# Neural-network predictions for possibly hypothetical materials

Task: estimate the ML-PBEsol result for Sc2Nb5C5 (No. 2).
Answer: formation enthalpy -0.66 eV per atom

Q: What does ML-r²SCAN+rVV10 give for a-(Ge0.72Zr0.19Ti0.09)O2 (remark: a learned potential made the glass)?
A: The ΔEf is -2.20 eV per atom.

Q: What does ML-r²SCAN+rVV10 give for CsIr2F2(107) (No. 139)?
A: The work function Φ is 3.19 eV.

Task: estimate the ML-r²SCAN result for TiMoRu2 (Fm-3m).
Answer: Drude plasma frequency 4.85 eV

Q: What does ML-r²SCAN+rVV10 give for DyAl2PBr6 (No. 8)?
A: The incompressibility is 14.5 GPa.

Q: What does ML-r²SCAN give for As4Pd7Si6 (No. 229)?
A: The modulus of elasticity in shear is 39.2 GPa.

Q: What does ML-r²SCAN give for Sc4AlRe3Ni4 (No. 12)?
A: The modulus of elasticity in shear is 66 GPa.

Task: estimate the ML-r²SCAN with HSE06's shift result for amorphous Ta-doped SiO2 (14 cation % Ta) (remark: a learned potential made the glass; this method failed a lab check).
Answer: estimated optical band gap Eg from the Tauc plot 5.77 eV

Q: What does ML-r²SCAN+rVV10 give for a-IGZO (Zn:In:Ga = 46:38:16) (remark: a learned potential made the glass)?
A: The mass density is 6.10 g/cm3.

Task: estimate the ML-r²SCAN result for the RhSi/β-Ga2O3(010) contact.
Answer: areal energy density of the interface 1.44 J m-2

Task: estimate the ML-r²SCAN result for SrYbF5(100) (No. 15) (from the bulk band edges).
Answer: VBM depth below vacuum 7.19 eV

Q: What does ML-r²SCAN, quasi-harmonic to first order give for Y2TiC3 (No. 164)?
A: The r²SCAN orientation-averaged coefficient of linear thermal expansion at room temperature is 8.2 ppm/K.